Estimates, from a fitted model

# ML-estimated shear modulus [GPa]
SnBe2O4 is 103
TbRh3C0.3B0.7 is 74
Y7C2O12N is 54
Al0.792Co6.32Ga0.008W0.88 is 101
Cd2Ca is 22.3
Mn3Fe2Ni6O15 is 75
SrBaO2 is 45.4
BaFe1.9Co0.1As2 is 39.5
LaO2 [Fm-3m] is 63
Mg2GeS4 is 29.9
KH2C4SN5 is 4.88
LiSrF3 is 47.1
Cd3.99Mn0.01Sb3 is 14.9
KRb2PdF7 is 13.8
W0.97Mo0.03 is 161
Sc0.2Nb0.8Fe2 [P63/mmc] is 88
Si2Sb2O7 is 31.7
Sm1.99Mg0.032Zn0.74Fe0.18Ni0.048O4 is 54
Au6Sn5 is 19.9
Fe2Cu3O12Si3 is 62
Li6YRh2OF13 is 31.3
Al2BaHo2O7 is 96
FeAu3Se6 is 16.6